Learned estimates of DFT results for possibly hypothetical materials (not first-principles results).

| compound | symmetry | functional | total DOS at the Fermi energy [per eV per atom] |
|---|---|---|---|
| SrCeSi3Os3 | P63/m | ML-r²SCAN | 0.57 |
| HfCo2Be | Fm-3m | ML-r²SCAN | 0.27 |
| ZnNdP | P-6m2 | ML-r²SCAN | 0.13 |
| Gd4NaS5 | Immm | ML-r²SCAN | 0.34 |